Estimates, from a fitted model

# ML-estimated mean atomic volume [Å³]; ML-estimated Debye temperature [kelvin]
Fe3TiPr3Sb3O5, 16.96, 293
Cu3GeS5, 18.24, 310
Cr5Eu3N12, 11.23, 497
Bi3RbSbP5S18, 24.5, 208
CdNa2O4, 13.25, 362
Co3Cu, 11.24, 422
V7Se3, 14.71, 400
Ag4Zr2SnC4O16, 12.15, 319
GaZn2SbN4, 12.49, 512
hexagonal Li0.88Nb3O1.07N2.93 (P63/mcm), 10.70, 468
Pt4Mg4Dy8Ba13O37, 14.88, 382
TaHoBa2O6, 15.05, 427
Sc2Y2K6Ge6O21, 14.93, 428
K3Zn4As3H12O19 (R3c), 11.73, 321
Lu0.7Sc0.3Co, 17.22, 283
Ce3BPb, 27.4, 190
Pr2Si2.5Al0.13O3.5N3.87, 13.25, 511
MnV2HCr2O9, 11.25, 512
Dy2Te4SeO14, 14.81, 272
CaEr2NiO5 (Pnma), 12.23, 409
B1.8Y0.2SiO5, 10.86, 671
ZnCoTmO4, 11.22, 438
Zr3Ru0.15Al0.85, 21.1, 309
VLiBaO4, 14.53, 352